Estimates, from a fitted model

For each compound: ML-estimated melting temperature [K]; ML-estimated incompressibility [GPa]; ML-estimated Debye temperature [K]
MnAlSbTe₄ | 965, 28, 170
K₃Ga₂H₆N₅ | 805, 40, 390
CrTe2O9 | 855, 45, 360
Y2Se3 | 1883, 55, 250
Se5Br4 | 368, 10, 120
La2Te5O13 | 1218, 54, 270
NaSrN | 1149, 58, 350
K₂SiAs₂ | 1029, 22, 200
KCdP3O9 | 1201, 43, 390
La₃Au | 1205, 39, 150
Co₀.₁₅Ni₀.₈₅Ru₂.₉₂ | 1965, 280, 490
SO | 289, 9, 210
LuBr₃ | 1227, 18, 140
Ca₃Zr | 1038, 25, 230
LaC | 1991, 71, 280
RbTe2I5 | 571, 12, 100
CaCuCl₄ (I4/mcm) | 802, 27, 230
EuC₆S₁₀ | 621, 15, 190
Tb0.5Y1.5O3 | 2565, 150, 450
Cr₃Ni | 1655, 200, 520
Sr₆PtO₈ | 2064, 110, 390
In₁.₇₅Sn₀.₂₅O₃ | 1891, 180, 420
La₃GeSeI₄ | 1320, 25, 160
Sc5In3 | 1679, 72, 290
CsPt | 1019, 25, 110
K₃EuBr₆ | 905, 15, 140
Al₀.₂₆Ga₀.₇₄Sb | 1000, 56, 280
Cs₂LaBr₅ | 987, 14, 130
SmTa₂ | 1949, 100, 160
RbBaF₃ | 1299, 38, 240